According to ML-r²SCAN+rVV10 with HSE06 band edges, monolayer ZrS2 on Cu(110) (remark: this method failed a lab check) has an electron barrier of 0.35 eV.
According to ML-r²SCAN+rVV10 with HSE06 band edges, ML MoSi₂N₄ supported on 1T-TaS₂ (remark: this method failed a lab check) has an electron barrier of 1.60 eV.
At the ML-r²SCAN+rVV10 level, an orthorhombic Rb₄PbP₂S₈(031) slab [Ibam, orthorhombic] shows a surface energy of 0.30 J/m².
At the ML-DFT (r2SCAN) level, amorphous Mn37Ga30Te20Se13 (remark: a learned potential made the glass) shows a static dielectric constant of 16.6.
According to ML-r²SCAN+U+rVV10, Li4Ti4V3AsO20 [Pnma] has a bulk modulus of 99 GPa.
According to ML-DFT (r2SCAN), amorphous As74Sc26 oxynitride with 22% N (remark: a learned potential made the glass) has a formation energy of -1.94 eV/atom.
At the ML-DFT (r2SCAN) level, monoclinic InZrSbO₆ [C2, monoclinic] shows a mean lattice thermal conductivity with one isotope of each element at 300 K by the Boltzmann equation in r2SCAN of 8.7 W/(m K).
At the ML-DFT (r2SCAN) level, a tetragonal Zr₂OsNiSb₂(100) slab [P4̄m2, tetragonal] shows a surface energy of 1.82 J/m².
At the ML-r²SCAN+rVV10 level, a rhombohedral Ag₂Te₂Se(011̄2) slab [R3̄m, rhombohedral] shows a work function of 5.11 eV.
According to ML-DFT (r2SCAN), an orthorhombic Be₃TiGe₂N₆(320) slab [Pna2₁, orthorhombic] has a surface energy of 1.91 J/m².
At the ML-DFT (PBEsol) level, a tetragonal Sc₂AgSi₂(110) slab [P4/mbm, tetragonal] shows a work function of 3.73 eV.
According to ML-DFT (r2SCAN), largely disordered Ba3Ir on amorphous Al2O3 (remark: a learned potential made the glass) has a unrelaxed work of separation of 2.50 J/m².
At the ML-r²SCAN with HSE06 band edges level, P vacancy in Na3AlP2 [P21/c] (remark: further charges may be stable) shows a transition level above valence band (0/-1) of 1.94 eV.
At the ML-r²SCAN+rVV10 with HSE06 band edges level, Fddd RuGa2(111) on P63/mmc BaAgP(10-10) shows a valence offset (film less substrate) of 0.38 eV.
At the ML-hybrid DFT (HSE06) level, Ga on B's site in YB3O6 [Ibam] (remark: further charges may be stable) shows a transition level above valence band (0/-1) of 5.28 eV.
At the ML-DFT (r2SCAN) level, tetragonal MgZrIn₂ [I4/mmm, tetragonal] shows an estimated band gap of 0.00 eV.
According to ML-r²SCAN+rVV10, amorphous Ti69Y31 oxide (remark: a learned potential made the glass) has a density of 4.40 g/cm³.
According to ML-r²SCAN+rVV10, hexagonal PtSn(101̄0) grown on monoclinic V₂O₅(001) (remark: this method failed a lab check) has a work of separation of 0.85 J/m².
According to ML-DFT (r2SCAN), an orthorhombic MgSc₂S₄(110) slab [Pbam, orthorhombic] has a surface energy of 0.72 J/m².
At the ML-r²SCAN+rVV10 level, amorphous Ge72Ba14Hf14 oxide (remark: a learned potential made the glass) shows a density of 4.97 g/cm³.
At the ML-r²SCAN+rVV10 with HSE06 band edges level, ML α-In₂Se₃ (octahedral In down) supported on Os(0001) (remark: this method failed a lab check) shows an electron barrier of -0.21 eV.
At the ML-hybrid DFT (HSE06) level, a cubic La₂PrBi₆Br₃O₁₂(100) slab [F4̄3m, cubic] (from the bulk band edges) (remark: 4f levels left out) shows an ionization potential of 6.04 eV.
According to ML-DFT (r2SCAN), LaUTeSe [Amm2] has an estimated band gap of 0.00 eV.
According to ML-DFT (r2SCAN), amorphous Ti–Si–Y–Sc–O (20.9 at.% Ti, 7.5 at.% Si, 3.4 at.% Y, 2.4 at.% Sc and 65.7 at.% O) (remark: a learned potential made the glass) has an estimated gap with tail states of 3.03 eV.
At the ML-r²SCAN+rVV10 level, ML PbI₂ supported on Pd(111) shows a unrelaxed work of separation of 1.11 J/m².
At the ML-DFT (r2SCAN) level, an orthorhombic Li₃Sr₂SbO₆(103) slab [Fddd, orthorhombic] shows an ionization potential of 4.44 eV.
According to ML-hybrid DFT (HSE06), the (010) facet of monoclinic Fe₂O₂(PuO₃) [P2₁/c, monoclinic] (from the bulk band edges) has an ionization potential of 6.78 eV.
According to ML-hybrid DFT (HSE06), InPaO4 [C2/c] has an estimated band gap of 4.44 eV.
According to ML-r²SCAN+rVV10, a monoclinic CaBiS₂Cl(001) slab [C2/m, monoclinic] has an ionization potential of 6.43 eV.
At the ML-r²SCAN+U level, monoclinic Mg₂NiNb₂O₈ [C2/c, monoclinic] shows a formation energy of -2.77 eV per atom.
At the ML-r²SCAN+rVV10 level, Cu₃Au(111) on top of ScB₂(101̄1) (remark: this method failed a lab check) shows a work of separation of 2.89 J/m².
At the ML-DFT (r2SCAN) level, Y2PuCr7Ni6 [P-4m2] shows an estimated band gap of 0.00 eV.